A fitted model's guesses for materials that may not exist (not first-principles results):

ML-DFT (r2SCAN) run on tetragonal Ag₃TaS₄ (211) surface (space group I4̄2m, no. 121) finished: surface energy = 0.32 J/m^2
ML-r²SCAN+U run on Li2CdNiF6 (space group R3) finished: CBM effective mass = 0.62 mₑ
ML-DD-RSH-CAM run on Na3NbO4 (space group P2/c) finished: predicted bandgap energy = 7.50 eV
ML-HSE06 + spin-orbit coupling run on junction between Ge and Al₀.₆₂₅Ga₀.₃₇₅As₀.₈₁₂₅P₀.₁₈₇₅, pseudomorphic on GaAs(001) (remark: this method failed a lab check) finished: band offset CBM(Al₀.₆₂₅Ga₀.₃₇₅As₀.₈₁₂₅P₀.₁₈₇₅) − CBM(Ge) = 0.11 eV
ML-r²SCAN and r²SCAN+rVV10 run on tetragonal Ag₃TlAl₂Se₆ (space group I4̄, no. 82) finished: static dielectric constant κ = 11.5
ML-DFT (r2SCAN) run on cubic MnSc₂O₄ (space group Fd3̄m, no. 227) finished: bulk modulus K = 160 GPa
ML-DFT (r2SCAN) run on Sr3Ga8Al3 (space group Immm) finished: ρ(300 K) = 28.2 micro-ohm cm
ML-DFT (r2SCAN) run on trigonal ZrSi₂Sb₄ (0001) surface (space group P3̄m1, no. 164) finished: surface energy = 0.06 J/m^2
ML-DFT (r2SCAN) run on a-In₀.₅₁Sn₀.₃₆Ge₀.₁₃O₁.₇₄₅ (remark: a learned potential made the glass) finished: static relative permittivity = 14.8
ML-PBE0 run on monoclinic Zr₄SiC₇O₂₄ (space group Cm, no. 8) (remark: without LO-TO splitting) finished: top zone-centre optical mode = 1727 cm-1
ML-DFT (r2SCAN) run on orthorhombic Li₂Ca₂SbS₄ (space group Pccn, no. 56) finished: bulk modulus K = 43.3 GPa
ML-r²SCAN+rVV10 run on a-AlSrOxNy (Al:Sr = 62:38, O:N = 40:60) (remark: a learned potential made the glass) finished: density (d) = 3.74 g/cm³
ML-hybrid DFT (HSE06) run on AgGaCl4 (space group I-4) finished: predicted bandgap energy = 4.64 eV
ML-r²SCAN+rVV10 with HSE06 band edges run on SnO monolayer on a CoSi₂ (111) electrode (remark: this method failed a lab check) finished: electron barrier height = 1.58 eV
ML-DFT (r2SCAN) run on trigonal Cs₃AgBe₂F₈ (space group P3̄m1, no. 164) finished: CBM effective mass = 0.63 mₑ
an ML model of a dielectric-dependent hybrid + spin-orbit coupling run on junction between CaZrO₃ and AgNbO₃, pseudomorphic on NdScO₃(001) (remark: this method failed a lab check) finished: band offset VBM(CaZrO₃) − VBM(AgNbO₃) = -1.31 eV
ML-r²SCAN with HSE06 band edges run on SrAgAsO4 (space group Cmcm), Cr on As's site (remark: further charges may be stable) finished: (+/0) defect level above the top of the valence band = 1.81 eV
ML-r²SCAN with HSE06's shift run on a-GaAlPOxNy (Ga:Al:P = 48:46:6, O:N = 48:52) (remark: a learned potential made the glass; this method failed a lab check) finished: predicted Tauc-plot optical bandgap = 3.40 eV
ML-r²SCAN+rVV10 run on monoclinic Bi₄GeS₇ (space group Cm, no. 8) finished: predicted bandgap energy = 0.87 eV
ML-hybrid DFT (HSE06) run on a-Si₀.₆₄Ta₀.₂₄La₀.₁₂O₂.₀₆ (remark: a learned potential made the glass) finished: predicted bandgap with tail states = 5.30 eV
ML-r²SCAN+rVV10 run on a-Zr₀.₅₉Ti₀.₄₁O₂ (remark: a learned potential made the glass) finished: density (d) = 4.91 g/cm³
an ML model of the study of adsorption in HSE06+D4 (starting from r²SCAN's structures) run on trigonal Sc₂Au₃Zn (0001) surface (space group P3̄m1, no. 164) finished: N* adsorption energy ΔE_ads (hybrid DFT, HSE06+D4) = 0.13 eV
ML-r²SCAN, quasi-harmonic to first order run on La2PN (space group P-6m2) finished: average linear CTE at 300 K (r2SCAN) = 8.8 ×10⁻⁶ K⁻¹
ML-DFT (r2SCAN) run on triclinic Sr₆Nb₂O₁₁ (space group P1, no. 1) finished: static dielectric constant κ = 16.5